## B3As2P [Cmc21]
ML-r2SCAN+rVV10 results
13 component of the elastic stiffness tensor in Voigt notation: 52 GPa

## Co4Ni3Pd [Amm2]
ML-DFT-r2SCAN results
13 component of the elastic stiffness tensor in Voigt notation: 147 GPa

## Rh₃ScCa₂S₈ [Cm, no. 8]
ML-DFT-r2SCAN results
13 component of the elastic stiffness tensor in Voigt notation: 56 GPa

## CeSeO₅H [P2₁/c, no. 14]
ML-r2SCAN+U results
13 component of the elastic stiffness tensor in Voigt notation: 46 GPa